Estimated by a model fitted to DFT

- bixbyite Y$_2$O$_3$, copper hopping between interstitial positions, neutral charge state: surrogate r²SCAN migration barrier 0.8 eV
- diamond-cubic Si, vacancy-assisted diffusion of substitutional hafnium on silicon sites, neutral charge state: ML-r²SCAN migration barrier 2.28 eV
- wurtzite AlN, antimony hopping between interstitial positions, 3+ charge state: ML-r²SCAN migration barrier 1.98 eV
- 3C-SiC, vacancy-assisted diffusion of substitutional iodine on carbon sites, 1- charge state: estimated r²SCAN migration barrier 5.03 eV